These calculated values have been blurred a little, so none is exact

baddeleyite-type HfO2, complex formed by Hf-site In and Hf-site In by approximate HSE06 -> ε(0/2-) − Ev 1.58 eV